Surrogate-model predictions

wurtzite GaN (space group P63mc), Be on Ga's site next to Y on Ga's site | ML-HSE | complex binding energy (Be(Ga)′ + Y(Ga)× → (Be(Ga)-Y(Ga))′, positive = bound) 0.2 eV
monoclinic hafnium oxide, vacancy–Te complex (Vac(O)–Te(O)) | ML-predicted HSE | complex binding energy (Te(O)× + Vac(O)• → (Te(O)-Vac(O))•, positive = bound) 1.31 eV
α-alumina (space group R-3c), Cu–Cu complex (Cu(i)–Cu(i)) | ML-HSE | complex binding energy (Cu(i)• + Cu(i)•• → (Cu(i)-Cu(i))•••, positive = bound) -0.32 eV
4H-SiC (space group P63mc), P on C's site next to interstitial Ni | surrogate HSE | complex binding energy (neutral defects, positive = bound) 0.84 eV
beta-gallium oxide, vacancy–Mo complex (Vac(O)–Mo(Ga)) | ML-estimated HSE | complex binding energy (Mo(Ga)× + Vac(O)•• → (Mo(Ga)-Vac(O))••, positive = bound) 0.27 eV